Surrogate-model predictions

α-quartz SiO2 (P3221), Ga on Si's site next to Sn on Si's site
functional: surrogate HSE06
neutral binding energy: 0.15 eV

TiO2 (P42/mnm), Fe_i in the +3 charge state, rutile
functional: ML-r2SCAN
energy barrier for diffusion (excluding formation): 1.07 eV

bulk 2H-MoS2, nearest-neighbour pair of Br occupying one S site and the Ti-on-Mo substitution
functional: ML-predicted HSE06
binding energy with the Fermi level at the valence band's top: 0.55 eV

bixbyite In2O3, 1NN complex of one Nb atom in place of a host In atom with an extra C atom between lattice sites
functional: ML-estimated HSE06
remark: shallow levels aren't counted
position of the +2/+1 level above the VBM: 2.22 eV

Si3N4 (P63/m), Pt atom at an interstitial site [+2], β-phase
functional: ML-predicted r2SCAN
migration barrier: 0.65 eV

SiC, Mg on interstitial sites in charge state +2, 4H
functional: ML-HSE06
energy barrier for diffusion (excluding formation): 2.43 eV

α-Al2O3, one Fe atom in place of a host Al atom adjacent to Zn substituting for Al
functional: estimated HSE06
pair binding energy (Fe_Al(+1) + Zn_Al(0) → Fe_Al–Zn_Al(+1)): 0.63 eV

HfO2 (Pca21), V_O-Hf_i complex
functional: estimated HSE06
remark: shallow levels aren't counted
energy of the +6/+4 transition above the valence band top: 2.82 eV

zinc-blende ZnSe, antimony on the zinc site beside chlorine substituting for selenium
functional: estimated HSE06
binding energy of the pair in charge state 0: 1.02 eV

zinc-blende GaAs (F-43m), Cl on the As sublattice and Si occupying one Ga site side by side
functional: estimated HSE06
remark: shallow levels aren't counted
transition level below conduction band (+3/+1): 0.92 eV

monoclinic ZrO2, As on O's site next to P on Zr's site
functional: estimated HSE06
remark: shallow levels aren't counted
+4/+2 thermodynamic level (from VBM): 2.23 eV

BeO, Zr interstitial with charge +4, wurtzite
functional: estimated r2SCAN
migration barrier: 2.79 eV